# Values estimated by a neural network for known or invented materials (not simulated directly)

ML-r²SCAN predicts that the (11-20) surface of Y3In21Ga8N32 (P63mc) has an ionization potential (IP) of 5.03 eV. ML-HSE06 + spin-orbit coupling gives Al0.4375Ga0.5625As/ZnS0.125Se0.875 on Si(001) (remark: this method failed a lab check) a conduction-band edge of ZnS0.125Se0.875 above that of Al0.4375Ga0.5625As of -0.20 eV. ML-r2SCAN+rVV10 with HSE06 band edges gives the Sr3SiO5(100)/YBO3(100) interface a valence-band edge of Sr3SiO5 above that of YBO3 of 1.40 eV. ML-r2SCAN+rVV10 predicts that amorphous Ga55Ge18Te27 (remark: a learned potential made the glass) has a density of 5.44 g cm⁻³. ML-r²SCAN gives non-crystalline In21.4Zn15.4B4.3Zr1.7O57.3 (remark: a learned potential made the glass) an ε_s of 14.7. ML-r2SCAN with HSE06's shift predicts that amorphous As80La20 oxide (remark: a learned potential made the glass; this method failed a lab check) has an estimated Tauc bandgap E_g of 4.74 eV. ML-r²SCAN predicts that a dilute Au impurity in aluminum has a solution enthalpy referenced to the pure solute element of -0.47 eV. ML-r²SCAN predicts that V2Ag6P2Ru3Pt3(01-12) surface (R32, #155) has a r2SCAN E_ad(OOH) of 2.96 eV. ML-r²SCAN gives Ta2NbHg (P4/nmm, #129) an E_form of 0.05 eV atom⁻¹. ML-r2SCAN+U gives SnTiV2O6 (R3, #146) a m_h* of 7.6 m₀. ML-r2SCAN+rVV10 gives tantalum pentachloride (C2/m, #12) an estimated E_g of 3.09 eV. ML-r²SCAN gives Mo3Be on amorphous ZrO2 (remark: a learned potential made the glass; this method failed a lab check) an effective metal work function of 4.02 eV.